The ML-estimated static dielectric constant of C5H2Br2NTe is generally given as 6.1.
The ML-estimated static dielectric constant of Y0.042Sn0.958O is generally given as 27.3.
The ML-estimated static dielectric constant of BiAsSSe2 is generally given as 104.
The ML-estimated static dielectric constant of Sr2PdPb2O7 is generally given as 16.1.
The ML-estimated static dielectric constant of Ba3Hf2V4SnS19 is generally given as 14.9.